| formula | space group | functional | hyperbolic window width [eV] |
|---|---|---|---|
| BaPtZn | #194 | ML-DFT (r2SCAN) | 0.00 |
| Tb4ZnInO | Cmcm | ML-DFT (r2SCAN) | 0.00 |